Properties predicted by machine learning (not simulated directly).

| crystal | method | valence offset (film less substrate) [eV] |
|---|---|---|
| rhombohedral Al2O3(01-12) with an orthorhombic LaYO3(100) overlayer, lattice match 2 | ML-r2SCAN+rVV10 with HSE06 band edges | 0.4 |
| tetragonal GeO2(110) with a rhombohedral BaSnF6(11-20) overlayer | ML-r2SCAN+rVV10 with HSE06 band edges | -3.0 |
| hexagonal MoSe2(0001) with a cubic Rb2TeCl6(111) overlayer | ML-r2SCAN+rVV10 with HSE06 band edges | -1.3 |
| rhombohedral Bi2Te2S(0001) with a monoclinic In2Ge2O7(010) overlayer | ML-r2SCAN+rVV10 with HSE06 band edges | -2.1 |
| orthorhombic LaInO3(100) with a hexagonal MoS2(0001) overlayer | ML-r2SCAN+rVV10 with HSE06 band edges | 1.1 |
| rhombohedral GeSb2Te4(0001) with an orthorhombic Sb2S3(101) overlayer | ML-r2SCAN+rVV10 with HSE06 band edges | -1.3 |
| hexagonal MoTe2(0001) with a cubic BaF2(111) overlayer | ML-r2SCAN+rVV10 with HSE06 band edges | -4.0 |
| orthorhombic PdP2O6(210) with a monoclinic XeF4(10-2) overlayer | ML-r2SCAN+rVV10 with HSE06 band edges | -1.6 |
| Cm ScAl3N4(010) [wurtzite (11-20)] on Pa-3 MgTe2(100) | ML-r2SCAN+rVV10 with HSE06 band edges | -1.8 |
| cubic Y3Al5O12(110) with a cubic K2O(110) overlayer | ML-r2SCAN+rVV10 with HSE06 band edges | 1.9 |
| Pm-3m CsPbF3(100) on I4/mmm Ba3In2O6(001) | ML-r2SCAN+rVV10 with HSE06 band edges | 0.9 |
| P31c Si3N4(10-10) on I4/mmm Ba2ZnN2(101), fit 2 | ML-r2SCAN+rVV10 with HSE06 band edges | -1.5 |